At the ML-r²SCAN+rVV10 with HSE06 band edges level, Al(100)/ML SnS$_2$ (remark: this method failed a lab check) shows an electron barrier of 0.71 eV.